| formula | theory | remark | gate electrode EWF [eV] |
|---|---|---|---|
| ZnCu on an a-SiO2 substrate | ML-DFT-r2SCAN | a learned potential made the glass; this method failed a lab check | 4.0 |